At the ML-r²SCAN+rVV10 with HSE06 band edges level, monolayer ZrS2 on RuAl(110) (remark: this method failed a lab check) shows an electron barrier of 0.6 eV.
At the ML-r²SCAN+rVV10 level, RbLiO in C2/m shows an electron effective mass of 0.5 electron masses.
According to ML-DFT (r2SCAN), Sc4InSi2 in Cmcm has a phonon-limited resistivity at 300 K of 71 μΩ cm.
According to ML-r²SCAN+rVV10, a-Zr–La–Hf–Al–O (23.4 at.% Zr, 4.5 at.% La, 4.5 at.% Hf, 2.1 at.% Al and 65.6 at.% O) (remark: a learned potential made the glass) has a Young's modulus of 130 GPa.